We used a machine-learned model to estimate what the named method would give for every value below; these are not calculations or measurements. Some random noise has been added.

Modelling a pair of adjacent defects in SiGe (F-43m) comprising the Li_Ge substitutional defect and N on the Ge sublattice with ML-predicted HSE06, one finds that the defect binding energy (pair and separate parts all uncharged, positive means bound) is 1.43 eV.
In the ML-predicted HSE06 description of substitutional O next to substitutional Al in Ge (Fd-3m) (remark: all defects neutral), the defect-defect binding energy is about 1.6 eV.
Note that the ML-predicted HSE06 stepwise interstitial binding energy for a dopant-vacancy complex of composition Be4V in germanium with an interstitial Zr atom attached (remark: all defects neutral) is 2.53 eV.
[ML-predicted HSE06] The binding energy (neutral pair relative to its separate neutral parts, positive if bound) for Cl at an interstitial site immediately neighbouring an interstitial Cl atom in silicon is 0.3 eV.
Modelling Zn on a host lattice site with an interstitial Li atom as its nearest neighbour in Ge with ML-predicted HSE06, one finds that the binding energy (separated minus paired, all defects neutral) is 1.3 eV.
The table lists the ML-predicted HSE06 neutral-interstitial binding energy for interstitial Ag bound to the vacancy-centred ZnV cluster in Si (Fd-3m) as about 4.2 eV.
Our ML-predicted HSE06 estimate of the interstitial trapping energy for B at an interstitial site trapped by the CV cluster in silicon (remark: all defects neutral) is about 6.7 eV.
The complex binding energy (sum of the two neutral formation energies minus that of the neutral pair) obtained with ML-predicted HSE06 for one Ba atom in place of a host Ge atom and a single P atom replacing Si in adjacent positions in the SiGe lattice is 1.9 eV.
We report the ML-predicted HSE06 cluster binding energy (isolated neutral vacancy and dopants minus the neutral cluster) for a monovacancy with two Bi and two Ge substituted in its first shell in Si (Fd-3m) as 4.4 eV.
Property: pair dissociation energy (energy needed to split the neutral pair into isolated neutral defects); system: a complex of substitutional Ga on the Ge site and a single F interstitial at nearest-neighbour separation in SiGe (F-43m); ML-predicted HSE06 value: 1.3 eV.
We consider the Na interstitial bound to a vacancy with two Sb on neighbouring lattice sites in germanium, for which the ML-predicted HSE06 capture energy (drop in energy on adding one neutral interstitial to the neutral cluster) is about 0.85 eV.
